Surrogate-model predictions

estimated r2SCAN+rVV10 predicts that I41/amd BaCu2O2(100) on Cmc21 Ge2ON2(110) has an ideal work of separation (W_sep) of 1.9 J m-2.

estimated r2SCAN+rVV10 predicts that a Fe3Al2Si4(001) [Cmcm]/TaRu(110) [P4/mmm] junction has an ideal work of separation (W_sep) of 4.4 J m-2.

estimated r2SCAN+rVV10 predicts that a copper(111) [Fm-3m]/gadolinium scandate (110) [Pnma] junction (remark: this method failed a lab check: work of separation) has an ideal work of separation (W_sep) of 1.1 J m-2.

estimated r2SCAN+rVV10 predicts that a Bi4Se3(0001) [R-3m]/gadolinium niobate (010) [C2/c] junction (remark: this method failed a lab check: work of separation) has an ideal work of separation (W_sep) of 0.3 J m-2.

estimated r2SCAN+rVV10 gives Fd-3m NdPt2(111) on P-3m1 ZrSe2(0001) (remark: this method failed a lab check: work of separation) an ideal work of separation (W_sep) of 1.5 J m-2.

estimated r2SCAN+rVV10 gives an YGe(111) [Cmcm]/SrMg2Bi2(10-11) [P-3m1] junction (remark: this method failed a lab check: work of separation) an ideal work of separation (W_sep) of 0.9 J m-2.

estimated r2SCAN+rVV10 predicts that a chromium antimonide (0001) [P63/mmc]/BaMg2Sb2(0001) [P-3m1] junction (remark: this method failed a lab check: work of separation) has an ideal work of separation (W_sep) of 1.2 J m-2.

estimated r2SCAN+rVV10 gives a CuAu3(110) [Pm-3m]/tin(100) [I41/amd] junction an ideal work of separation (W_sep) of 1.9 J m-2.

estimated r2SCAN+rVV10 gives a thallium chloride (100) [Pm-3m]/lanthanum fluoride selenide (10-10) [P63/mmc] junction an ideal work of separation (W_sep) of 0.3 J m-2.

estimated r2SCAN+rVV10 predicts that a Sr2SnS4(010) [Ama2]/scandium borate (10-14) [R-3c] junction has an ideal work of separation (W_sep) of 0.5 J m-2.

estimated r2SCAN+rVV10 predicts that a Sr2SnS4(010) [Ama2]/rubidium telluride (110) [Fm-3m] junction has an ideal work of separation (W_sep) of 0.6 J m-2.

estimated r2SCAN+rVV10 predicts that a Ti6Ge5(010) [Ibam]/hafnium dodecaboride (100) [Fm-3m] junction has an ideal work of separation (W_sep) of 3.4 J m-2.

estimated r2SCAN+rVV10 predicts that Cmcm Pd3S(110) on Pm-3m YbHg(100) has an ideal work of separation (W_sep) of 3.4 J m-2.

estimated r2SCAN+rVV10 gives a diplatinum silicide (100) [I4/mmm]/silver gallium selenide (110) [I-42d] junction (remark: this method failed a lab check: work of separation) an ideal work of separation (W_sep) of 1.3 J m-2.

estimated r2SCAN+rVV10 gives a copper disulfide (110) [Pa-3]/dicobalt boride (101) [I4/mcm] junction an ideal work of separation (W_sep) of 2.5 J m-2.

estimated r2SCAN+rVV10 gives a cadmium sulfide (110) [F-43m]/cesium lead chloride (100) [Pm-3m] junction an ideal work of separation (W_sep) of 0.5 J m-2.